{"formula": "VFeRbSe₃", "sg": "P2₁/m, #11", "case": "neutral Va_Fe, at the Fe-rich extreme", "xc": "ML-r2SCAN meta-GGA", "formation enthalpy [eV]": 0.95}
{"formula": "CdZnAl₆Zr₂N₁₀", "sg": "Pban, #50", "xc": "ML-r2SCAN meta-GGA", "mh* [m₀]": 1.35}